Machine-learning estimates, not calculations

ordered Hf0.5Zr0.5O2 in No. 7, substitutional C on the Hf site next to substitutional Na on the Zr site, compositionally ordered alloy; ML-predicted HSE06 (remark: shallow levels aren't counted); (-/3-) transition level above the valence band: 1.87 eV
wurtzite gallium(III) nitride, substitutional Nb on the Ga site next to substitutional P on the N site; surrogate HSE06 (remark: shallow levels aren't counted); (+/0) donor level above the valence band: 2.59 eV
alpha-Al2O3 in R-3c, Sn on Al's site next to interstitial Cu; ML-estimated HSE06 (remark: shallow levels aren't counted); (0/2-) transition level above the valence band: 7.39 eV
zinc-blende gallium(III) phosphide, interstitial Fe atom next to an interstitial Ni atom; ML-predicted HSE06 (remark: shallow levels aren't counted); (2+/+) double donor level above the valence band: 0.23 eV
periclase (magnesia), substitutional B on the Mg site next to substitutional Re on the Mg site; ML-predicted HSE06 (remark: shallow levels aren't counted); (4+/3+) transition level above the valence band: 1.93 eV
rutile SnO2 in P42/mnm, Mg on Sn's site next to interstitial F; surrogate HSE06 (remark: shallow levels aren't counted); (+/0) donor level above the valence band: 0.42 eV
2H-tungsten diselenide, interstitial Cl atom next to an interstitial Mn atom; surrogate HSE06 (remark: shallow levels aren't counted); (2+/+) double donor level above the valence band: 0.69 eV
zincite (zinc(II) oxide), substitutional C on the O site next to substitutional In on the Zn site; ML-HSE06 (remark: shallow levels aren't counted); (3+/+) transition level above the valence band: 0.3 eV
low quartz (silicon dioxide), substitutional Fe on the Si site next to substitutional Ge on the Si site; ML-estimated HSE06 (remark: shallow levels aren't counted); (-/2-) double acceptor level above the valence band: 7.75 eV
4H-silicon carbide, substitutional F on the C site next to substitutional Mg on the Si site; ML-estimated HSE06 (remark: shallow levels aren't counted); (+/0) donor level above the valence band: 1.83 eV
cubic yttria, substitutional Cl on the O site next to substitutional Si on the Y site; ML-predicted HSE06 (remark: shallow levels aren't counted); (0/-) acceptor level above the valence band: 4.95 eV
IGZO in No. 10, substitutional Ba on the In site next to substitutional Ti on the Ga site, compositionally ordered alloy; ML-estimated HSE06 (remark: shallow levels aren't counted); (+/0) donor level above the valence band: 0.49 eV
monoclinic hafnia in No. 14, substitutional Ti on the Hf site next to an interstitial Na atom; ML-HSE06 (remark: shallow levels aren't counted); (2+/+) double donor level above the valence band: 0.23 eV
zinc-blende indium(III) phosphide in No. 216, substitutional F on the P site next to an In-site vacancy; ML-HSE06 (remark: shallow levels aren't counted); (0/-) acceptor level above the valence band: 0.65 eV
zinc-blende gallium(III) arsenide, substitutional La on the Ga site next to substitutional Li on the Ga site; estimated HSE06 (remark: shallow levels aren't counted); (0/-) acceptor level above the valence band: 0.22 eV
bixbyite indium(III) oxide, substitutional Zn on the In site next to an O-site vacancy; ML-HSE06 (remark: shallow levels aren't counted); (2+/+) double donor level above the valence band: 0.22 eV